At the ML-r2SCAN+rVV10 with HSE06 band edges level, a substitutional O impurity at the Sb site in cubic Ba2AgSb in Fm-3m, no. 225 (under the most favorable growth conditions for the defect) (remark: further charges may be stable) shows an energy of defect formation with the Fermi level at the gap centre of 2.36 eV.
According to ML-r2SCAN with HSE06 band edges, Se vacancy in Ag2MgGeSe3S in Cm (in the growth that favours it most) (remark: further charges may be stable) has an energy of defect formation with the Fermi level at the gap centre of 1.76 eV.